{"formula": "intermetallic Ti₉Nb₁₆Mo₂Ru₂", "sg": "P4/mmm, tetragonal", "xc": "ML-r²SCAN", "elastic modulus c11 [GPa]": 241}
{"formula": "intermetallic La₂₄Mn₃Bi₂₀W", "sg": "P3m1, trigonal", "xc": "ML-r²SCAN", "elastic modulus c11 [GPa]": 87}
{"formula": "Si₄CoSbO₈", "sg": "Cmmm, orthorhombic", "xc": "ML-r2SCAN+U", "elastic modulus c11 [GPa]": 146}
{"formula": "silver magnesium niobium oxide (AgMg₂NbO₆)", "sg": "P1, triclinic", "xc": "ML-r²SCAN", "elastic modulus c11 [GPa]": 250}
{"formula": "intermetallic Nb₂Fe₁₂Mo₅Ir₄", "sg": "P-42m, tetragonal", "xc": "ML-r²SCAN", "elastic modulus c11 [GPa]": 337}
{"formula": "titanium hydride (Ti₄H₅)", "sg": "P-42m, tetragonal", "xc": "ML-r²SCAN", "elastic modulus c11 [GPa]": 214}
{"formula": "intermetallic TiCoPtGa", "sg": "F-43m, cubic", "xc": "ML-r²SCAN", "elastic modulus c11 [GPa]": 245}
{"formula": "Ag6W10O33", "sg": "P-1", "xc": "ML-r²SCAN", "elastic modulus c11 [GPa]": 143}
{"formula": "Sc₄PSi₃", "sg": "Fddd, orthorhombic", "xc": "ML-r2SCAN+rVV10", "elastic modulus c11 [GPa]": 210}
{"formula": "Eu2Be2Zn2Rh5", "sg": "Fmmm", "xc": "ML-r²SCAN", "elastic modulus c11 [GPa]": 189}
{"formula": "La8Ga2Ge3Pd", "sg": "P2/m", "xc": "ML-r²SCAN", "elastic modulus c11 [GPa]": 76}
{"formula": "Na₂GeS₃", "sg": "C2/c, monoclinic", "xc": "ML-r2SCAN+rVV10", "elastic modulus c11 [GPa]": 46}
{"formula": "intermetallic RuBi₂", "sg": "C2/m, monoclinic", "xc": "ML-r2SCAN+rVV10", "elastic modulus c11 [GPa]": 91}
{"formula": "intermetallic MnZn₅Ni₃Pd", "sg": "Cc, monoclinic", "xc": "ML-r²SCAN", "elastic modulus c11 [GPa]": 228}
{"formula": "ZnP4", "sg": "P21/c", "xc": "ML-r²SCAN", "elastic modulus c11 [GPa]": 128}
{"formula": "intermetallic Dy₁₆Cd₃Ga₂Co₅", "sg": "P-42m, tetragonal", "xc": "ML-r²SCAN", "elastic modulus c11 [GPa]": 94}
{"formula": "intermetallic Sc₃RuGa₃Sn₂", "sg": "P-62m, hexagonal", "xc": "ML-r²SCAN", "elastic modulus c11 [GPa]": 142}
{"formula": "calcium iridium zinc phosphide (Ca₂IrZnP)", "sg": "I-42m, tetragonal", "xc": "ML-r2SCAN+rVV10", "elastic modulus c11 [GPa]": 120}
{"formula": "La3CuAl3Ge2", "sg": "P-62m", "xc": "ML-r²SCAN", "elastic modulus c11 [GPa]": 90}
{"formula": "Mg4ZnTe5", "sg": "R3m", "xc": "ML-r2SCAN+rVV10", "elastic modulus c11 [GPa]": 64}
{"formula": "BaIO4", "sg": "P-1", "xc": "ML-r²SCAN", "elastic modulus c11 [GPa]": 79}
{"formula": "intermetallic Al₄Rh₂ZnCd", "sg": "R-3m, rhombohedral", "xc": "ML-r²SCAN", "elastic modulus c11 [GPa]": 235}
{"formula": "Sr₂Hf₃ScW₄O₁₈", "sg": "C2/m, monoclinic", "xc": "ML-r2SCAN+U", "elastic modulus c11 [GPa]": 347}
{"formula": "Ca₅As₂O₂", "sg": "Fmmm, orthorhombic", "xc": "ML-r2SCAN+rVV10", "elastic modulus c11 [GPa]": 111}